Machine-learning estimates, not calculations

Crystal & Functional & Remark & Work of separation [J m⁻²] \\
\hline
orthorhombic Ag$_{2}$BaSnS$_{4}$ (001)/hexagonal CuI (10$\bar{1}$0) stack & estimated r2SCAN+rVV10 & - & 0.34 \\
monoclinic MoO$_{2}$ (010)/tetragonal K$_{2}$MgH$_{4}$ (001) stack & estimated r2SCAN+rVV10 & this method failed a lab check: work of separation & 1.18 \\
rhombohedral TlBiS$_{2}$ (01$\bar{1}$2)/cubic Ge (110) stack & estimated r2SCAN+rVV10 & - & 1.04 \\
cubic Ti$_{3}$AlC (100)/cubic CaS (100) stack & estimated r2SCAN+rVV10 & this method failed a lab check: work of separation & 1.41 \\
Pnma Co2Si(001) on P63mc Ru7B3(10-10) & estimated r2SCAN+rVV10 & - & 5.19 \\
Fm-3m Ca(111) on Im-3m Nb(100) & estimated r2SCAN+rVV10 & - & 1.88 \\
hexagonal NbN (10$\bar{1}$0)/hexagonal YbSi$_{2}$ (11$\bar{2}$1) stack & estimated r2SCAN+rVV10 & - & 1.65 \\
orthorhombic Cr$_{3}$C (010)/rhombohedral NaRhO$_{2}$ (0001) stack & estimated r2SCAN+rVV10 & this method failed a lab check: work of separation & 1.08 \\
hexagonal La (0001)/tetragonal Nb$_{21}$S$_{8}$ (110) stack & estimated r2SCAN+rVV10 & - & 2.93 \\
cubic PrN (100)/orthorhombic ZnSiN$_{2}$ (010) stack & estimated r2SCAN+rVV10 & - & 2.52 \\
cubic TiW (110) [bcc (110)]/cubic TiC (100) stack & estimated r2SCAN+rVV10 & - & 4.34 \\
cubic Ir (110)/cubic KH (110) stack & estimated r2SCAN+rVV10 & this method failed a lab check: work of separation & 2.03 \\
tetragonal SrGa$_{4}$ (112)/monoclinic Al$_{2}$O$_{3}$ (100) stack & estimated r2SCAN+rVV10 & this method failed a lab check: work of separation & 0.47 \\
hexagonal NbSe$_{2}$ (0001)/orthorhombic Ag$_{3}$Sn (100) stack & estimated r2SCAN+rVV10 & - & 0.9 \\
trigonal CaZn$_{2}$P$_{2}$ (10$\bar{1}$1)/hexagonal GaN (11$\bar{2}$0) stack & estimated r2SCAN+rVV10 & - & 1.13 \\
cubic LaNi$_{2}$ (111)/trigonal Co$_{2}$AlSi$_{2}$ (0001) stack & estimated r2SCAN+rVV10 & - & 2.82 \\
cubic Ni$_{3}$Si (110)/hexagonal Co (0001) stack & estimated r2SCAN+rVV10 & - & 4.15 \\
R-3m RbErO2(0001) on R-3m SmSI(0001) & estimated r2SCAN+rVV10 & - & 0.28 \\
cubic OsSi (110)/cubic SrTiO$_{3}$ (110) stack & estimated r2SCAN+rVV10 & - & 1.72 \\
hexagonal Ti$_{3}$Al (20$\bar{2}$1)/rhombohedral Ti$_{5}$Al$_{2}$C$_{3}$ (0001) stack & estimated r2SCAN+rVV10 & - & 4.2 \\
orthorhombic Ta$_{5}$B$_{6}$ (010)/tetragonal HfH$_{2}$ (101) stack & estimated r2SCAN+rVV10 & - & 4.17 \\
C2/m Hf2Te(001) on P6/mmm LaGa2(0001) & estimated r2SCAN+rVV10 & - & 1.5 \\
Pm-3m HoRh(110) on Pm-3m ThTe(111) & estimated r2SCAN+rVV10 & - & 2.35 \\
hexagonal Ti (0001)/orthorhombic Rb$_{2}$S$_{3}$ (110) stack & estimated r2SCAN+rVV10 & this method failed a lab check: work of separation & 2.5 \\
cubic ScRh$_{3}$ (100)/tetragonal Cr$_{5}$B$_{3}$ (001) stack & estimated r2SCAN+rVV10 & - & 6.22 \\
hexagonal TiSe (10$\bar{1}$0)/cubic LaP (100) stack & estimated r2SCAN+rVV10 & this method failed a lab check: work of separation & 0.54 \\
C2/m Al2O3(100) on F-43m LiAlGe(110) & estimated r2SCAN+rVV10 & - & 0.47 \\
tetragonal NbGa$_{3}$ (101)/trigonal PtSe$_{2}$ (0001) stack & estimated r2SCAN+rVV10 & - & 1.13 \\
cubic Na (100)/cubic ScAs (100) stack & estimated r2SCAN+rVV10 & - & 0.67 \\
orthorhombic PtSi (101)/cubic Fe (110) stack & estimated r2SCAN+rVV10 & - & 3.84 \\
orthorhombic CsS (011)/orthorhombic CaNb$_{2}$O$_{4}$ (010) stack & estimated r2SCAN+rVV10 & - & 1.09 \\
Ta$_{2}$O$_{5}$ (100) with a La (111) overlayer & estimated r2SCAN+rVV10 & this method failed a lab check: a work of adhesion's change between two substrates & 1.7 \\